formula & space group & method & second-order elastic constant C66 [GPa] \\
\hline
Ga2O(MoO4)2 & No. 2 & ML-r2SCAN meta-GGA & 35.4 \\
Sr3V2Ge2 & No. 71 & ML-r2SCAN meta-GGA & 27.6 \\
Ca3Cu2Ga & No. 65 & ML-r2SCAN meta-GGA & 20.1 \\
Ta6VIr & No. 139 & ML-r2SCAN meta-GGA & 85.1 \\
Mn2(SO3)(OH)2 & Pnma & ML-r2SCAN+U & 26.4 \\
OZn2Al5 & No. 139 & ML-r2SCAN meta-GGA & 46.6 \\
Ag3Ni7 & No. 12 & ML-r2SCAN meta-GGA & 82.0 \\
Ca5Rh2Ag & No. 140 & ML-r2SCAN meta-GGA & 22.5 \\
Y2ScSn2 & No. 127 & ML-r2SCAN meta-GGA & 50.2 \\
Sr5Sb4Se & I4/m & ML-r2SCAN+rVV10 & 22.0 \\
KNaCdO2 & No. 15 & ML-r2SCAN meta-GGA & 17.7 \\
C24H22Na2O12As4 & No. 2 & ML-r2SCAN+rVV10 & 9.9 \\
As2ScGaO6 & No. 14 & ML-r2SCAN meta-GGA & 54.5 \\
BAs7Pb9O28 & No. 65 & ML-r2SCAN meta-GGA & 27.2 \\
C8H20Co3La2O14P4 & No. 2 & ML-r2SCAN+rVV10 & 19.2 \\
ZrPt5P & No. 123 & ML-r2SCAN meta-GGA & 117.1 \\